Machine-learning estimates, not calculations

Compound & Space group & System & Functional & Remark & Result \\
\hline
2H-MoS2 & P63/mmc & Mg_Mo-V_S complex & ML-predicted HSE06 & shallow levels aren't counted & location of ε(-1/-2) above the valence band edge 0.93 eV \\
wurtzite AlN & P63mc & Cl on N's site next to O on N's site & ML-HSE06 & shallow levels aren't counted & (+1/-1) level measured from the valence band maximum 5.2 eV \\
HfZrO4 & Pc & complex of In at a Zr site and Ta on the Zr site, an ordered alloy & ML-HSE06 & shallow levels aren't counted & ε(-2/-4) − E_V 5.34 eV \\
β-Si3N4 & - & Sn_Si-Li_i pair & surrogate HSE06 & shallow levels aren't counted & transition level above valence band (-1/-3) 5.61 eV \\
monoclinic ZrO2 & - & complex of a single Na atom replacing Zr and La substituting for Zr at nearest-neighbour separation & ML-HSE06 & shallow levels aren't counted & transition level above valence band (-1/-2) 1.14 eV \\
rutile SnO2 & - & complex of sodium at a tin site and tungsten substituting for tin & estimated HSE06 & shallow levels aren't counted & location of ε(+1/0) above the valence band edge 0.48 eV \\
ZrSiO4 & I41/amd & W replacing a Si atom paired with a N_i interstitial & estimated HSE06 & shallow levels aren't counted & ε(-1/-2) referenced to the valence band edge 5.25 eV \\
alpha-Al2O3 & R-3c & vacant Al site directly beside a single Cr interstitial & surrogate HSE06 & shallow levels aren't counted & transition level above valence band (-1/-2) 5.09 eV \\
hexagonal La2O3 & - & complex of substitutional Ge on the La sublattice and N on the O site & ML-predicted HSE06 & shallow levels aren't counted & transition level above valence band (+5/+4) 1.52 eV \\
litharge-type SnO & - & nearest-neighbor pair of a Si atom occupying a Sn site and In substituting for Sn & ML-estimated HSE06 & shallow levels aren't counted & (0/-1) level measured from the valence band maximum 0.07 eV \\
zinc-blende ZnS & - & nearest-neighbor pair of P replacing a Zn atom and F replacing a S atom & ML-HSE06 & shallow levels aren't counted & position of the +2/+1 level above the VBM 1.57 eV \\
wurtzite BeO & - & In_Be substitutional defect and the In-on-Be substitution on neighbouring sites & ML-HSE06 & shallow levels aren't counted & transition level above valence band (+2/0) 6.16 eV \\
4H-SiC & - & complex of a single Be atom replacing Si and the Te-on-Si substitution at nearest-neighbour separation & ML-HSE06 & shallow levels aren't counted & location of ε(+1/0) above the valence band edge 0.3 eV \\
wurtzite ZnO & P63mc & titanium atom occupying a zinc site beside molybdenum replacing a zinc atom & surrogate HSE06 & shallow levels aren't counted & thermodynamic charge transition level (+5/+4) from the valence band 0.36 eV \\
CuAu-I ordered InGaAs2 & - & complex of Mo substituting for Ga and a vacancy on the As site, an ordered alloy & ML-HSE06 & shallow levels aren't counted & +1/0 ionization level above the VBM 0.5 eV \\
diamond cubic Si & Fd-3m & nearest-neighbor pair of P replacing a Si atom and C on the Si site & ML-estimated HSE06 & shallow levels aren't counted & position of the 0/-1 level above the VBM 0.89 eV \\